These calculated values have been blurred a little, so none is exact

{"compound": "zincblende AlAs", "space_group": "No. 216", "system": "migration of the H interstitial, q = -1", "method": "approximate r2SCAN", "migration barrier for 3D diffusion [eV]": 0.67}
{"compound": "rutile GeO2", "space_group": "No. 136", "system": "migration of the Co interstitial, q = +2, unpaired electrons: 1", "method": "approximate r2SCAN", "remark": "By the program's test, r2SCAN's top is a crossing of two electronic states, and not a smooth saddle; If the spin changes on the way, to 3 unpaired electrons, the barrier in r2SCAN could be as low as 0.66 eV; If the spin changes on the way, to 3 unpaired electrons, the barrier in HSE06 could be as low as 0.41 eV", "migration barrier along [0 0 1] [eV]": 1.64}
{"compound": "ordered zincblende In0.5Ga0.5As", "space_group": "No. 115", "system": "migration of the Be interstitial, q = +2", "method": "approximate HSE06", "barrier to migration along the (0 0 1) plane [eV]": 0.35}
{"compound": "θ-Al2O3", "space_group": "No. 12", "system": "migration of the Li interstitial, q = +1", "method": "approximate HSE06", "migration barrier along [0 1 0] [eV]": 0.42}
{"compound": "zincblende BN", "space_group": "No. 216", "system": "diffusion of the Sc_B-v_B complex, q = -3", "method": "approximate r2SCAN", "migration barrier for 3D diffusion [eV]": 4.51}
{"compound": "ZrSiO4", "space_group": "I41/amd", "system": "Ca migration by the interstitial mechanism, zircon-type, charge +2", "method": "approximate r2SCAN", "migration barrier along [0 0 1] [eV]": 0.34}
{"compound": "C54 TiSi2", "space_group": "No. 70", "system": "diffusion of the Zn_Ti-v_Ti complex", "method": "approximate r2SCAN", "migration barrier along [1 0 -1] [eV]": 4.16}
{"compound": "zincblende ZnTe", "space_group": "No. 216", "system": "migration of the H interstitial, q = -1", "method": "approximate HSE06", "migration barrier for 3D diffusion [eV]": 0.95}
{"compound": "anatase TiO2", "space_group": "No. 141", "system": "migration of the Na interstitial, q = +1", "method": "approximate HSE06", "migration barrier for 3D diffusion [eV]": 0.52}
{"compound": "zincblende ZnSe", "space_group": "No. 216", "system": "migration of the Mo interstitial, q = +3, unpaired electrons: 3", "method": "approximate r2SCAN", "migration barrier for 3D diffusion [eV]": 1.33}